# ML estimates for possibly hypothetical materials (not first-principles results)

When K2Hg3I8·B2O (space group Cm) is calculated with ML-r²SCAN+rVV10 (remark: without LO-TO splitting), the ω_max(Γ) is 1435 cm⁻¹.
When W2Se3S (space group P-6m2) is calculated with ML-r²SCAN+rVV10 (remark: without LO-TO splitting), the ω_max(Γ) is 412 cm⁻¹.
When Na₂CdPtO₄ (space group P2/m, no. 10) is calculated with ML-r²SCAN+U (remark: without LO-TO splitting), the ω_max(Γ) is 567 cm⁻¹.
We ran ML-r²SCAN+rVV10 on ordered Ba₀.₅Ca₀.₅SnTe₂ (space group P2/m, no. 10) (remark: without LO-TO splitting) and found that its ω_max(Γ) is 166 cm⁻¹.
When NpO₂(CO₃) (space group C2/m, no. 12) is calculated with ML-r²SCAN+rVV10 (remark: without LO-TO splitting), the ω_max(Γ) is 1481 cm⁻¹.
We ran ML-r²SCAN on Ag2S2O7 (space group P-1) (remark: without LO-TO splitting) and found that its ω_max(Γ) is 1245 cm⁻¹.
When LuAuO₃ (space group Pbcm, no. 57) is calculated with ML-r²SCAN (remark: without LO-TO splitting), the ω_max(Γ) is 696 cm⁻¹.
We ran ML-r²SCAN on ScFe₂Sn₃Pt₅ (space group Cmcm, no. 63) (remark: without LO-TO splitting) and found that its ω_max(Γ) is 243 cm⁻¹.
When Na2CuO2 (space group Immm) is calculated with ML-r²SCAN (remark: without LO-TO splitting), the ω_max(Γ) is 545 cm⁻¹.
When VFe₂ (space group P2/c, no. 13) is calculated with ML-r²SCAN (remark: without LO-TO splitting), the ω_max(Γ) is 314 cm⁻¹.
We ran ML-r²SCAN+U+rVV10 on Ge₂PuO₆ (space group P4₂/nmc, no. 137) (remark: without LO-TO splitting) and found that its ω_max(Γ) is 828 cm⁻¹.
When ordered ZnSn₀.₅Si₀.₅P₂ (space group I-4, no. 82) is calculated with ML-r²SCANh (remark: without LO-TO splitting), the ω_max(Γ) is 471 cm⁻¹.
When CaYScSe4 (space group P2/m) is calculated with ML-r²SCAN+rVV10 (remark: without LO-TO splitting), the ω_max(Γ) is 268 cm⁻¹.
We ran ML-r²SCAN on Ca2O(SO4) (space group P21/c) (remark: without LO-TO splitting) and found that its ω_max(Γ) is 1196 cm⁻¹.
We ran ML-r²SCAN on CaFe₂P₂ (space group I4/mmm, no. 139) (remark: without LO-TO splitting) and found that its ω_max(Γ) is 371 cm⁻¹.
When InGeSiAs (space group Pmn21) is calculated with ML-r²SCAN+rVV10 (remark: without LO-TO splitting), the ω_max(Γ) is 399 cm⁻¹.
We ran ML-r²SCAN on Cs3Rb4Au3SCl2 (space group P1) (remark: without LO-TO splitting) and found that its ω_max(Γ) is 198 cm⁻¹.
When ordered Al₀.₅In₀.₅As₀.₂P₀.₈ (space group C222₁, no. 20) is calculated with ML-r²SCAN+rVV10 (remark: without LO-TO splitting), the ω_max(Γ) is 436 cm⁻¹.
We ran ML-r²SCAN+rVV10 on AuNb₂S₄ (space group P3m1, no. 156) (remark: without LO-TO splitting) and found that its ω_max(Γ) is 430 cm⁻¹.
We ran ML-r²SCAN on Li₂Si₃Hg₂Se₈S (space group P6₃/m, no. 176) (remark: without LO-TO splitting) and found that its ω_max(Γ) is 547 cm⁻¹.
We ran ML-HSEsol on MgBe₂Se₃ (space group C2/m, no. 12) (remark: without LO-TO splitting) and found that its ω_max(Γ) is 567 cm⁻¹.
We ran ML-r²SCAN0 on Ca₇Tl₄PtO₁₅ (space group R-3m, no. 166) (remark: without LO-TO splitting) and found that its ω_max(Γ) is 615 cm⁻¹.
We ran ML-r²SCAN on ZnGeSiO₅ (space group Pcca, no. 54) (remark: without LO-TO splitting) and found that its ω_max(Γ) is 1087 cm⁻¹.
When Te₂Li₂N₈O₃Ca (space group C2/c, no. 15) is calculated with ML-r²SCAN+rVV10 (remark: without LO-TO splitting), the ω_max(Γ) is 1869 cm⁻¹.